compound, space group, theory, lowest plasma frequency [eV]
La2SnIr, R-3m, ML-r²SCAN, 3.1
O5Al, #12, ML-r²SCAN, 0.4
CoRuIrO6, P-31c, ML-r²SCAN, 0.7
La3Zn5InGa3Pd4, C2/m, ML-r²SCAN, 2.8
Mo2Al3MgY3La2, #65, ML-r²SCAN, 1.9
Zr5MgN6, #12, ML-r²SCAN, 4.7
Cl4HfPd15, #123, ML-r²SCAN, 1.4
Sc4Al8Ge2Pt9Rh, P-3, ML-r²SCAN, 2.5
VLuN2, #166, ML-r²SCAN, 1.3
RuNiMnGe, #119, ML-r²SCAN, 2.2
Pt6OsAlSc8Zr5, #6, ML-r²SCAN, 1.5
SnSc4S2, #141, ML-r²SCAN, 1.8
AlInAgSc, #47, ML-r²SCAN, 5.2
MnV3As6Pd10, P-3m1, ML-r²SCAN, 2.1
SnHo6As2, #194, ML-r²SCAN, 1.7
TiZr3SrO2, #63, ML-r²SCAN, 1.4